1. tungsten mononitride (0001)/strontium telluride (100) interface: ML-r2SCAN+rVV10 (remark: this method failed a lab check) work of separation 1.50 J/m²
2. Al2Cu6Si (Immm, orthorhombic), (323) slab: ML-r²SCAN work function 4.67 eV
3. Li3Sc3TiS8 (R-3m), Sc and Li on each other's sites, charge: 0: ML-r²SCAN energy to exchange two nearby atoms 0.63 eV
4. AlIrTi4 (C2/m, monoclinic): ML-r²SCAN predicted band gap 0.00 eV
5. Mg2SiS4 (P2_1/c, monoclinic), silicon vacancy (V_Si), Δμ at the growth limit of lowest defect ΔH_f: ML-r2SCAN+rVV10 with HSE06 band edges (remark: further charges may be stable) formation energy with Fermi level in mid gap 2.18 eV
6. CaAgP (P63/mmc), B on P's site: ML-HSE (remark: further charges may be stable) transition level above valence band (0/-1) 0.02 eV
7. strontium chloride (111)/ScAlN2(010) [wurtzite (10-10)] interface: ML-r2SCAN+rVV10 (remark: this method failed a lab check) work of separation 0.87 J/m²
8. Mo3Ga3Ge2As (C2): ML-r2SCAN+rVV10 bulk modulus 179 GPa
9. ZrFr2O3 (Pnma, orthorhombic): ML-r2SCAN+rVV10 shear modulus 16.0 GPa
10. Gd5Zr2Ta3O20 (P4/mbm): ML-r²SCAN shear modulus 83 GPa
11. glassy Ti0.81W0.14Zr0.05O2.14: ML-r²SCAN (remark: a learned potential made the glass) static dielectric constant 27.1
12. a-Nb21.6Ca12.2O66.2: ML-r2SCAN+rVV10 (remark: a learned potential made the glass) formation energy -3.05 eV/atom